{"compound": "amorphous Si70B19P7Al4 oxynitride with 55% N", "method": "ML-r2SCAN", "remark": "a learned potential made the glass", "εs": 6.10}